Surrogate-model predictions

V(110) on LiAlO2(100) (γ-LiAlO2 structure)
functional: estimated r²SCAN+rVV10
remark: this method failed a lab check: a work of adhesion's change between two substrates
interface separation energy: 0.87 J/m2

trigonal Ta2C(01-11)/cubic CoSi(111)
functional: estimated r²SCAN+rVV10
work of separation per unit area: 4.31 J/m2

rock-salt MgO(100)/cubic InAs(100)
functional: estimated r²SCAN+rVV10
work of separation per unit area: 0.63 J/m2

pyrite-type PdAs2(100)/rhombohedral NiCl2(0001)
functional: estimated r²SCAN+rVV10
remark: this method failed a lab check: work of separation
work of separation per unit area: 0.25 J/m2

Fm-3m CaSe(100) on Pnnm FeSe2(101)
functional: estimated r²SCAN+rVV10
work of separation per unit area: 0.69 J/m2

orthorhombic Ag2BaSnSe4(010)/hexagonal CdSe(10-10)
functional: estimated r²SCAN+rVV10
work of separation per unit area: 0.43 J/m2

tetragonal TaP(103)/antiperovskite Sr3BiN(110)
functional: estimated r²SCAN+rVV10
remark: this method failed a lab check: work of separation
work of separation per unit area: 1.15 J/m2

cubic PtSn2(111)/α-Al(110)
functional: estimated r²SCAN+rVV10
work of separation per unit area: 1.49 J/m2

monoclinic ZrTe3(001)/A15 Cr3Si(100)
functional: estimated r²SCAN+rVV10
work of separation per unit area: 1.69 J/m2

bcc Cs(100)/tetragonal Ba2ZnN2(101)
functional: estimated r²SCAN+rVV10
remark: this method failed a lab check: work of separation
work of separation per unit area: 0.51 J/m2

Immm V3B4(001) on P4/mmm MnPt(101)
functional: estimated r²SCAN+rVV10
work of separation per unit area: 4.24 J/m2

F-43m AlSb(110) on Pnma GdAlO3(001)
functional: estimated r²SCAN+rVV10
work of separation per unit area: 1.13 J/m2